compound; symmetry; case; theory; remark; result
(2 1 1) molybdenum hexafluoride surface; Im-3m; -; ML-r²SCAN+rVV10; -; ionization energy 10.27 eV
Al(001) on B-ended VB2(0001) (aluminium diboride structure); -; -; ML-r²SCAN+rVV10; this method failed a lab check; work of separation 2.95 J/m²
LaAu; Cmcm; -; ML-r²SCAN+rVV10; -; bulk modulus 75 GPa
amorphous Si54La30B16 oxynitride with 67% N; -; -; ML-r²SCAN with HSE06's shift; "a learned potential made the glass; this method failed a lab check"; estimated Tauc gap 4.03 eV
MoNi5Zn4; P4/mmm; -; ML-r2SCAN; -; estimated band gap 0.00 eV
Ba4BiFeO8; Cmmm; -; ML-r2SCAN; -; static dielectric constant 22.7
Na3AuH4; Pmn21; -; ML-r2SCAN; -; shear modulus 11.7 GPa
YZrC; Imma; -; ML-r2SCAN; -; plasma frequency 2.82 eV
In0.8125Al0.1875As0.5P0.5/GaAs0.875Sb0.125 on InP(001); -; -; ML-HSE06 + spin-orbit coupling; this method failed a lab check; hole barrier from the first layer into the second -0.54 eV
(0 0 1) Cs2Ni3S4 surface; Fddd; from the bulk band edges; ML-r2SCAN; -; ionization energy 2.93 eV
Zn5Ag3Sn10Au6; R3m; -; ML-r2SCAN; -; plasma frequency 5.35 eV
Ni3Hf deposited on a-ZrO2; -; -; ML-r2SCAN; a learned potential made the glass; unrelaxed work of separation 2.85 J/m²
Ta14Sb20Te32Se34 glass; -; -; ML-r2SCAN; a learned potential made the glass; static dielectric constant 28.5
Cu2Au2SiSe4; I222; neutral Se vacancy, Se-rich; ML-r2SCAN; -; formation energy 1.88 eV
crystalline Mo3Al deposited on a-Al2O3; -; -; ML-r2SCAN; a learned potential made the glass; unrelaxed work of separation 1.97 J/m²
(1 1 0) CuZnGaTe3 surface; Cm; from the bulk band edges; ML-r2SCAN; -; ionization energy 4.72 eV
ErPt2Ge; Pnma; (101) surface; ML-r2SCAN; -; adsorption energy of H by r2SCAN -0.56 eV
(1 0 1) Ag2HgSnTe4 surface; I-4; -; ML-r²SCAN+rVV10; -; surface energy 0.35 J/m²
Rb3GaO3; P-1; (1-11) surface; ML-r2SCAN; -; surface energy 0.35 J/m²
NbC (100)/single-layer BiOI; -; -; ML-r²SCAN+rVV10; -; unrelaxed work of separation 0.46 J/m²
38.9In2O3·55.6CaO·5.6ZrO2 glass; -; -; ML-r²SCAN+rVV10; a learned potential made the glass; density 5.32 g/cm³
ZrSnBr4Cl2; P1; -; ML-r2SCAN; -; shear modulus 4.59 GPa
(2 0 -1) Nb3Ge5As surface; C2; -; ML-r²SCAN+rVV10; -; work function 4.46 eV
Nb4MnF22; P1; -; ML-r²SCAN+rVV10; -; bulk modulus 19.1 GPa